Estimated by a model fitted to DFT

compound & case & theory & remark & transition level above valence band (0/-1) [eV] \\
\hline
monoclinic HfO$_{2}$ & Mg$_{\mathrm{Hf}}$-Cu$_{\mathrm{Hf}}$ & ML-HSE & shallow levels aren't counted & 0.89 \\